Estimates, from a fitted model

fwiw the ML-estimated stiffness coefficient C12 of Cd0.95Ga0.05 is 28.5 gigapascals

fwiw the ML-estimated stiffness coefficient C12 of Nb8Fe5 is 138 gigapascals